Estimates for ideal, clean interfaces

| Crystal | Functional | Remark | Result |
|---|---|---|---|
| tetragonal niobium arsenide (001) on top of cubic Ni3Ge(100) | estimated r2SCAN+rVV10 | - | work of separation per unit area 5.11 J/m2 |
| γ′-Cu3Al(100) on top of trigonal lanthanum oxide (0001) | estimated r2SCAN+rVV10 | this method failed a lab check: work of separation | work of separation per unit area 1.07 J/m2 |
| tetragonal diiron boride (001) on top of trigonal Hf2N2S(01-11) | estimated r2SCAN+rVV10 | this method failed a lab check: work of separation | work of separation per unit area 2.53 J/m2 |
| perovskite SrBiO3(011) on top of cuprite cuprous oxide (111) | estimated r2SCAN+rVV10 | - | work of separation per unit area 1.38 J/m2 |
| tetragonal hafnium dihydride (101) on top of monoclinic zirconium tritelluride (001) | estimated r2SCAN+rVV10 | - | work of separation per unit area 1.02 J/m2 |
| C40 niobium digermanide (10-11) on top of hexagonal nickel antimonide (10-10) | estimated r2SCAN+rVV10 | - | work of separation per unit area 1.93 J/m2 |
| C15 LuIr2(100) on top of hexagonal pentatitanium trisilicide (10-10) | estimated r2SCAN+rVV10 | - | work of separation per unit area 4.53 J/m2 |
| cubic trimolybdenum silicide (110) on top of rhombohedral RbErO2(10-14) | estimated r2SCAN+rVV10 | this method failed a lab check: work of separation | work of separation per unit area 1.63 J/m2 |
| cubic yttrium dodecaboride (110) on top of rhombohedral RbErO2(10-14) | estimated r2SCAN+rVV10 | this method failed a lab check: work of separation | work of separation per unit area 1.63 J/m2 |
| cubic yttrium dihydride (111) on top of monoclinic PbTi3O7(001) | estimated r2SCAN+rVV10 | this method failed a lab check: work of separation | work of separation per unit area 2.28 J/m2 |
| strontium(111)/X1 oxyorthosilicate-type lanthanum oxyorthosilicate (100) interface | estimated r2SCAN+rVV10 | this method failed a lab check: a work of adhesion's change between two substrates | interface separation energy 0.76 J/m2 |
| cubic lanthanum tristannide (111) on top of hexagonal zirconium(10-11) | estimated r2SCAN+rVV10 | - | work of separation per unit area 2.77 J/m2 |